Calculated results with some random noise added

Within approximate hybrid DFT (HSE06), the N_i-Ge_Ga complex in GaN is found to have a complex binding energy (energy released on pairing) for Ge_Ga (q = +1) + N_i (q = 0) → (Ge_Ga–N_i) (q = +1) of 0.44 eV.
Within approximate hybrid DFT (HSE06), the Li_i-C_O complex in baddeleyite-type HfO2 is found to have a transition level ε(0/1−) measured down from the CBM of 2.42 eV.
Cl_C in 4H-SiC was studied in approximate hybrid DFT (HSE06), where its transition level ε(0/1−) measured down from the CBM equals 0.57 eV.